Estimates from a network trained on simulations for materials that may not exist (not calculations):

With ML-HSE06 + SOC, we obtain for an In₀.₅Al₀.₅As₀.₈₇₅Sb₀.₁₂₅/Al₀.₁₂₅In₀.₈₇₅As heterostructure, coherently strained to (001)-oriented InAs₀.₆₈₇₅P₀.₃₁₂₅ (remark: this method failed a lab check) an E_v(In₀.₅Al₀.₅As₀.₈₇₅Sb₀.₁₂₅) - E_v(In₀.₈₇₅Al₀.₁₂₅As) of 0.0 eV.